Estimates, from a fitted model

Columns: ML-estimated highest Γ-point phonon frequency [cm⁻¹]; ML-estimated volume per atom V₀ [Å^3]
In₆Li (space group P6/mmm, #191) 195 24.8
LaTiPb 199 27.0
Ti0.9Nb0.1C0.95 670 10.62
K4CdSb2 235 43.5
Fe2(WO4)3 1004 15.66
Ca₂O₁₅S₃Ti₂ 1236 12.55
C₂MgRb₂ 1503 27.4
CaHBr₀.₁Cl₀.₉ 905 17.35
OsS₂Se₄Si₂ 581 23.6
C₂Ta 874 9.69
GaSiTe 439 26.2
Tm2CS2N2 1746 17.96
Co₃Mn₂O₁₈Pr₄V₂ 766 11.99
BrNO 1548 21.5
CaMg₀.₈₉Fe₀.₁₁SiO₄ 967 12.44
MnSi12 476 16.27